Estimates for ideal, clean interfaces

compound & theory & remark & ideal work of separation (W$_{sep}$) [J m-2] \\
\hline
LaPt$_2$(110)/LaScO$_3$(100) & surrogate r2SCAN+rVV10 & this method failed a lab check: work of separation & 1.64 \\
Fm-3m Cs2PbCl6(110) on Pm-3m TlCl(110) & surrogate r2SCAN+rVV10 & - & 0.22 \\
Rb$_2$P$_3$(111)/BaZrN$_2$(001) & surrogate r2SCAN+rVV10 & - & 0.49 \\
HfN(100)/Rh(111) & surrogate r2SCAN+rVV10 & - & 3.96 \\